SnTaSe2 [P63/mmc]
functional: ML-r2SCAN
cohesive energy with spin-orbit coupling: 4.5 eV/atom

Hf2V3Ge [P63/mmc]
functional: ML-r2SCAN
cohesive energy with spin-orbit coupling: 5.3 eV/atom

Ag5Au6Sn [Immm]
functional: ML-r2SCAN
cohesive energy with spin-orbit coupling: 3.3 eV/atom

Nb8AgRu16Au7 [P4/mmm]
functional: ML-r2SCAN
cohesive energy with spin-orbit coupling: 5.6 eV/atom

FeSn2Ge3Pd4Rh2 [P212121]
functional: ML-r2SCAN
cohesive energy with spin-orbit coupling: 4.5 eV/atom

TiSnO4 [C2/c]
functional: ML-r2SCAN
cohesive energy with spin-orbit coupling: 5.7 eV/atom

CaAl2S2 [P4/nmm]
functional: ML-r2SCAN
cohesive energy with spin-orbit coupling: 4.3 eV/atom

YAu5Al2 [Immm]
functional: ML-r2SCAN
cohesive energy with spin-orbit coupling: 4.2 eV/atom